crystal  functional  remark  estimated Tauc gap [eV]
amorphous tantalum silicon oxide (Ta0.79Si0.21O2.395)  ML-r2SCAN with HSE06's shift  a learned potential made the glass; this method failed a lab check  4.82
amorphous Si81Al10B9 oxide  ML-r2SCAN with HSE06's shift  a learned potential made the glass; this method failed a lab check  7.59
amorphous SiLaYON (26.1 at.% Si, 13 at.% La, 1.6 at.% Y, 29.6 at.% O and 29.6 at.% N)  ML-r2SCAN with HSE06's shift  a learned potential made the glass; this method failed a lab check  4.28
amorphous indium tin aluminum oxide (Sn/(In+Sn+Al) = 0.14, Al/(In+Sn+Al) = 0.14)  ML-r2SCAN with HSE06's shift  a learned potential made the glass; this method failed a lab check  2.27
amorphous magnesium barium silicon oxide (Ba/(Mg+Ba+Si) = 0.34, Si/(Mg+Ba+Si) = 0.21)  ML-r2SCAN with HSE06's shift  a learned potential made the glass; this method failed a lab check  4.96
amorphous Te-Ge-Se (15 at.% Ge and 12 at.% Se, balance Te)  ML-r2SCAN with HSE06's shift  a learned potential made the glass; this method failed a lab check  0.67
amorphous Te-W-S (29 at.% W and 29 at.% S, balance Te)  ML-r2SCAN with HSE06's shift  a learned potential made the glass; this method failed a lab check  1.34
amorphous Si24Ge6Ag2Se68  ML-r2SCAN with HSE06's shift  a learned potential made the glass; this method failed a lab check  1.95
amorphous LaPON (29.3 at.% La, 14.4 at.% P, 8.4 at.% O and 47.8 at.% N)  ML-r2SCAN with HSE06's shift  a learned potential made the glass; this method failed a lab check  3.06
amorphous tin boron gallium zinc oxide (B/(Sn+B+Ga+Zn) = 0.21, Ga/(Sn+B+Ga+Zn) = 0.13, Zn/(Sn+B+Ga+Zn) = 0.1)  ML-r2SCAN with HSE06's shift  a learned potential made the glass; this method failed a lab check  2.75
amorphous tin indium gallium silicon oxide (In/(Sn+In+Ga+Si) = 0.28, Ga/(Sn+In+Ga+Si) = 0.09, Si/(Sn+In+Ga+Si) = 0.07)  ML-r2SCAN with HSE06's shift  a learned potential made the glass; this method failed a lab check  2.38
amorphous aluminum gallium bismuth oxide (Al0.6Ga0.21Bi0.19O1.5)  ML-r2SCAN with HSE06's shift  a learned potential made the glass; this method failed a lab check  4.20
amorphous Al60La22Ba11Si7 oxide  ML-r2SCAN with HSE06's shift  a learned potential made the glass; this method failed a lab check  5.97
amorphous HfTiZrON (18.2 at.% Hf, 13.5 at.% Ti, 4.7 at.% Zr, 45.2 at.% O and 18.4 at.% N)  ML-r2SCAN with HSE06's shift  a learned potential made the glass; this method failed a lab check  3.29
amorphous Te-As-Se-Si (19 at.% As, 17 at.% Se and 12 at.% Si, balance Te)  ML-r2SCAN with HSE06's shift  a learned potential made the glass; this method failed a lab check  0.90
amorphous TiSiON (19.9 at.% Ti, 16.2 at.% Si, 47.3 at.% O and 16.6 at.% N)  ML-r2SCAN with HSE06's shift  a learned potential made the glass; this method failed a lab check  3.52